Calculated results with some random noise added

Task: estimate the approximate HSE06 hybrid DFT result for interstitial H (H(i)) diffusion in rhombohedral lanthanum aluminate (R-3c) (+1 charge state).
Answer: 3D migration barrier 0.6 eV